Machine-learning estimates, not calculations

wurtzite aluminum nitride [P6_3mc], N(Al)-Mn(Al) pair by ML-predicted DFT-HSE06 (remark: shallow levels aren't counted) => trap depth Ec − Et (-1/-2) 2.06 eV
zinc-blende gallium phosphide, In(Ga)-F(P) pair by ML-predicted DFT-HSE06 (remark: shallow levels aren't counted) => trap depth Ec − Et (+1/0) 1.28 eV
β-gallium oxide [C2/m], O(i)-Se(O) pair by estimated DFT-HSE06 (remark: shallow levels aren't counted) => trap depth Ec − Et (0/-2) 0.91 eV
IGZO [P2/m], complex formed by vanadium at an interstitial site and Be incorporated on the Zn sublattice, long-range-ordered alloy by surrogate DFT-HSE06 (remark: shallow levels aren't counted) => trap depth Ec − Et (+2/+1) 0.47 eV
rutile germanium dioxide [P4_2/mnm], K(Ge)-Al(Ge) pair by ML-DFT-HSE06 (remark: shallow levels aren't counted) => trap depth Ec − Et (-2/-3) 1.72 eV
hafnium oxide [Pca2_1], Sr(Hf)-Re(Hf) pair by estimated DFT-HSE06 (remark: shallow levels aren't counted) => trap depth Ec − Et (-6/-7) 0.21 eV
HfSiO4 [I41/amd], As on O's site next to Ge on Hf's site by estimated DFT-HSE06 (remark: shallow levels aren't counted) => trap depth Ec − Et (+1/0) 4.54 eV
4H-silicon carbide [P6_3mc], Ru(C)-Hf(Si) pair by estimated DFT-HSE06 (remark: shallow levels aren't counted) => trap depth Ec − Et (+2/+1) 1.56 eV